Estimates for ideal, clean interfaces

At the ML-estimated r2SCAN+rVV10 level, a film of Ni3Si (100) on PbSe (100) (remark: this method failed a lab check: work of separation) shows a separation work of 2.2 J m⁻².
At the ML-estimated r2SCAN+rVV10 level, a film of ScRh3 (100) on TmOI (001) (remark: this method failed a lab check: work of separation) shows a separation work of 1.2 J m⁻².
According to ML-estimated r2SCAN+rVV10, P213 PdGa(110) on Fm-3m Ag(110) has a separation work of 2.3 J m⁻².
At the ML-estimated r2SCAN+rVV10 level, a film of Er2O2Se (0001) on BaS (100) shows a separation work of 0.5 J m⁻².
At the ML-estimated r2SCAN+rVV10 level, P42/mnm FeGa3(111) on P-3m1 CaMg2As2(0001) shows a separation work of 1.2 J m⁻².
At the ML-estimated r2SCAN+rVV10 level, a film of Sn (110) on Bi (01-12) shows a separation work of 0.8 J m⁻².
At the ML-estimated r2SCAN+rVV10 level, Fm-3m LaH2(111) on P63/mmc Ho(0001) shows a separation work of 1.8 J m⁻².
At the ML-estimated r2SCAN+rVV10 level, a film of ScGe (111) on CdO (100) (remark: this method failed a lab check: work of separation) shows a separation work of 1.8 J m⁻².